Rough figures, taken from calculations and perturbed at random

approximate HSE06 hybrid DFT run on zinc-blende GeSi, complex of a substitutional carbon impurity at the silicon site and an interstitial hydrogen atom, long-range-ordered alloy (remark: C_Si–H_i(+1) can rearrange into a lower defect; C_Si–H_i can rearrange into a lower defect) finished: (+/0) charge transition level above the VBM = 0.35 eV